Machine-learning estimates, not calculations

We ran surrogate HSE06 on the C_O–V_O complex in charge state -2 in GeO2 in P3121 (α-quartz) and found that its activation energy for migration is 3.7 eV.
We ran estimated HSE06 on Cl at an interstitial site with the Mo-on-Sn substitution as its nearest neighbour in rutile SnO2 in P42/mnm and found that its binding energy for Mo_Sn(0) + Cl_i(+1) → Mo_Sn–Cl_i(+1) is 0.63 eV.
We ran estimated HSE06 on W on La's site next to interstitial K in hexagonal La2O3 in P-3m1 and found that its binding energy (Fermi level at the conduction band's bottom) is 1 eV.
We ran estimated HSE06 on Hf at a site normally held by Ga and the O_i defect on neighbouring sites in wurtzite GaN and found that its binding energy (positive if they attract) (Fermi level at the conduction band's bottom) is 1.67 eV.